formula  space group  system  functional  formation energy [eV]
MnP2S6  C2/c  neutral Mn vacancy, Mn-rich  ML-r2SCAN meta-GGA  3.7
Pu2YLaS6  P63  neutral plutonium vacancy (VPu), in the plutonium-rich limit  ML-r2SCAN meta-GGA  5.3
SrCoRuO5  P21/c  neutral oxygen vacancy (VO), in the oxygen-rich limit  ML-r²SCAN+U  2.4
MgTbB4  Pbam  neutral terbium vacancy (VTb), in the terbium-rich limit  ML-r2SCAN meta-GGA  4.9
GaMnNd2Se6  P21/c  neutral selenium vacancy (VSe), in the selenium-rich limit  ML-r2SCAN meta-GGA  1.2
BaAg2Zn2  Fddd  neutral Ba vacancy, Ba-rich  ML-r2SCAN meta-GGA  2.7
Sc4SiC3  P63/mmc  neutral silicon vacancy (VSi), in the silicon-rich limit  ML-r2SCAN meta-GGA  1.1
cubic hafnium pyrovanadate  Pa-3  neutral oxygen vacancy (Vac_{O}), in the oxygen-rich limit  ML-r2SCAN meta-GGA  5.0
ReB2 (rhenium diboride)  P6/mmm  neutral boron vacancy (VB), in the boron-rich limit  ML-r2SCAN meta-GGA  0.0
AuAgSrBa  Amm2  neutral barium vacancy (VBa), in the barium-rich limit  ML-r2SCAN meta-GGA  2.1
WNbAgO6  R3  neutral oxygen vacancy (VO), in the oxygen-rich limit  ML-r2SCAN meta-GGA  4.4
PtTiO4  P1  neutral Ti vacancy, Ti-rich  ML-r2SCAN meta-GGA  12.2
GaGeSi2N5  P21/c  neutral silicon vacancy (VSi), in the silicon-rich limit  ML-r2SCAN meta-GGA  9.9
Mn15LaSrO28  Cm  neutral oxygen vacancy (VO), in the oxygen-rich limit  ML-r²SCAN+U  2.3
MoTi4C2N3  P63/mmc  neutral carbon vacancy (VC), in the carbon-rich limit  ML-r2SCAN meta-GGA  0.4
Cu3Ni30Pd7Pt  Fm-3m  neutral Pd vacancy, Pd-rich  ML-r2SCAN meta-GGA  1.4